# Surrogate-model predictions for possibly hypothetical materials (not first-principles results)

ML-r2SCAN with HSE06 band edges run on In4Sn3O12 (P1), N on O's site, in the growth that favours it most (remark: further charges may be stable) finished: E_form (EF at midgap) = 2.67 eV
ML-r2SCAN+rVV10 run on SnH4PdF6 (Pm) finished: average electron effective mass = 6.0 m0